Estimates for ideal, clean interfaces

With ML-estimated r²SCAN+rVV10, we obtain for a film of Im-3m Li(100) on Cmcm ZrSi2(010) a work per unit area to separate the interface into two free surfaces of 2.49 J/m^2.

With ML-estimated r²SCAN+rVV10, we obtain for a film of P63/mmc Ho(0001) on I4/mcm Mo5Si3(110) a work per unit area to separate the interface into two free surfaces of 3.66 J/m^2.

Calculations on CoAl(110) on C-ended W2C(110) (ζ-Fe2N structure) with ML-estimated r²SCAN+rVV10 (remark: this method has passed no lab check, and failed one on pairs that react) yield a reversible work per unit area to separate the interface into two free surfaces of 3.23 J/m^2.

Calculations on a film of P63/mmc Mg(0001) on P-43m Cu3TaSe4(110) with ML-estimated r²SCAN+rVV10 (remark: this method failed a lab check: work of separation) yield a work per unit area to separate the interface into two free surfaces of 0.76 J/m^2.